Crystal, Space group, Method, Shear modulus μ [GPa]
Y₄Zn₈CuPd₃, "Cmcm, No. 63", ML-r2SCAN, 33.2
Tl₆PoO₆, "R3̄, No. 148", ML-r2SCAN+rVV10, 12.2